Estimates, from a fitted model

ML-estimated enthalpy of formation from the elements [eV/atom]
Li₉Y₂Al₃W₂N₁₂: -1.1
MnS4: -0.46
TlH₂BrO₃: -0.75
SbO₄ (No. 15): -0.69
Br₆F₆ (No. 14): -0.58
CuIn3: -0.03
Nd-Cd compound Nd₅Cd₃: -0.30
Tm-Hg compound TmHg₃: -0.42